Ba4CoIn3 [Pmm2] was studied in ML-r2SCAN, where its average interband dielectric loss factor ε″ over the 800–2500 nm band equals 23.0. Pt8Ga4Y4La3Ca [No. 150] was studied in ML-r2SCAN, where its average interband dielectric loss factor ε″ over the 800–2500 nm band equals 38.0. Within ML-r2SCAN, Pd4Ni2Zr2B [No. 139] is found to have an average interband dielectric loss factor ε″ over the 800–2500 nm band of 26.2. SnAuCu6 [No. 187] was studied in ML-r2SCAN, where its average interband dielectric loss factor ε″ over the 800–2500 nm band equals 55.2. Within ML-r2SCAN, V14RuPt [Cmmm] is found to have an average interband dielectric loss factor ε″ over the 800–2500 nm band of 52.4. Within ML-r2SCAN, Pd5Sb2Se2 [No. 156] is found to have an average interband dielectric loss factor ε″ over the 800–2500 nm band of 45.7. Cr9Ti4 [No. 166] was studied in ML-r2SCAN, where its average interband dielectric loss factor ε″ over the 800–2500 nm band equals 49.8. Within ML-r2SCAN, Zn3AgZr12 [No. 123] is found to have an average interband dielectric loss factor ε″ over the 800–2500 nm band of 55.0. Within ML-r2SCAN, Zn9Ag2Y3 [No. 71] is found to have an average interband dielectric loss factor ε″ over the 800–2500 nm band of 48.9. Within ML-r2SCAN, CaRuBi [P4/nmm] is found to have an average interband dielectric loss factor ε″ over the 800–2500 nm band of 13.4. ScCu4Ga [F-43m] was studied in ML-r2SCAN, where its average interband dielectric loss factor ε″ over the 800–2500 nm band equals 51.6. Pb2Te2Se [R-3m] was studied in ML-r²SCAN+rVV10, where its average interband dielectric loss factor ε″ over the 800–2500 nm band equals 14.9. SnZn2Sr2Si [No. 187] was studied in ML-r2SCAN, where its average interband dielectric loss factor ε″ over the 800–2500 nm band equals 9.0. YTc2Ge2 [I4/mmm] was studied in ML-r2SCAN, where its average interband dielectric loss factor ε″ over the 800–2500 nm band equals 28.3. TiCu2Zn [Fm-3m] was studied in ML-r2SCAN, where its average interband dielectric loss factor ε″ over the 800–2500 nm band equals 30.3. Rh5RuTa6 [No. 71] was studied in ML-r2SCAN, where its average interband dielectric loss factor ε″ over the 800–2500 nm band equals 23.9.